Values estimated by a neural network for possibly hypothetical materials (not calculations).

ML-r2SCAN run on CsGaBP2O8(OH) (space group P21/c) finished: CBM effective mass = 0.5 m_e
ML-r2SCAN+rVV10 with HSE06 band edges run on La3CuSnSe7 (space group P63), La-site Gd (GdLa), in the growth that favours it most (remark: further charges may be stable) finished: formation energy with the Fermi level at midgap = 0.0 eV
ML-r2SCAN run on MgPd/InAlP2(110) Schottky contact finished: interface energy per unit area = 0.5 J m⁻²
ML-r2SCAN+rVV10 run on AgHgCdInS4 (space group Pc) finished: m_h* = 1.1 m_e
ML-r2SCAN+rVV10 run on C13H9ClN4OS (space group P-1) finished: CBM effective mass = 7 m_e
ML-r2SCAN run on Pd5Tl3 (space group P-3m1), (10-12) slab finished: work function φ = 4.3 eV
ML-HSE06 run on LaInTe3 (space group R3m) finished: electronic part of the relative permittivity (ε_el) = 9
ML-r2SCAN run on (Pb,Mo)O_x-inserted amorphous SiO2/HfO2 (inserted cations: 75% Pb, 25% Mo) (remark: a learned potential made the glass; this method failed a lab check; the HfO2 is largely crystalline) finished: threshold voltage shift ΔV_th = -0.75 V